About these data: all values are estimated by a machine-learned model of the named method and are neither calculated nor measured. Some random noise has been added.

Going by ML-estimated DFT-HSE06, the complex binding energy (neutral pair from neutral constituents, energy released on pairing) for As on Ge's site next to Cu on Ge's site in zinc-blende SiGe (F-43m, an ordered alloy) should be 1.2 eV.
Here the pairing energy (> 0 is attractive) for neutral defects for a silver-for-germanium substitution adjacent to a germanium monovacancy in zinc-blende SiGe (F-43m, an ordered alloy) is given by ML-estimated DFT-HSE06 as 1.9 eV.
As for an interface between a-Ga2O3 and Si(001) containing the Ni_i defect (remark: an idealized interface; a learned potential made the glass), the bulk-to-interface transfer energy (dopant energy at the best interface site minus that in the semiconductor) with ML-estimated DFT-r2SCAN comes out at -0.4 eV.
Turning to a defect pair of H in an interstitial position and As at the Se position in 2H-WSe2, the ML-estimated DFT-HSE06 binding energy (positive if they attract) (between neutral defects) amounts to 1.6 eV.
Method: ML-estimated DFT-HSE06; property: pair binding energy (neutral pair from neutral constituents, positive = bound); structure: the complex formed by substitutional silicon on the lanthanum site and the manganese interstitial (Si_La–Mnᵢ) in A-La₂O₃; value: about 1.39 eV.
Result for a single Sn3V defect in diamond cubic Si (Fd-3m, no. 227) after capturing Zr at an interstitial site (remark: all defects neutral), ML-estimated DFT-HSE06 level, interstitial-to-cluster binding energy: 1.36 eV.
The table lists the ML-estimated DFT-r2SCAN best-site segregation energy (interface minus semiconductor interior) for substitutional B at the boundary between Si(001) and a film of Re (hcp) (remark: an idealized interface) as -0.8 eV.
Within the ML-estimated DFT-HSE06 approximation, the association energy (positive = bound) for neutral defects for the chromium-phosphorus pair (Cr_{Ti}–P_{O}) in anatase titania takes the value 1.13 eV.
The predicted work of separation (relaxed, with the impurity staying on whichever surface gives the lower energy) for an overlayer of In(101) on MgF2(110) with 0.91 ML of Si at the buried interface (remark: not checked against measurements), using ML-estimated DFT-r2SCAN, is 0.26 J m⁻².
The ML-estimated DFT-r2SCAN value of the best-site segregation energy for the ZrSi2/Si(110) heterointerface hosting an interstitial Ru atom (remark: an idealized interface) is -2.5 eV.
The ML-estimated DFT-HSE06 result for the binding energy (isolated defects minus complex) for neutral defects of the Cu-P pair (Cu$_\text{i}$–P$_\text{Ge}$) in zinc blende Si$_{0.5}$Ge$_{0.5}$ (alloy with ordered site occupancy) is 0.17 eV.
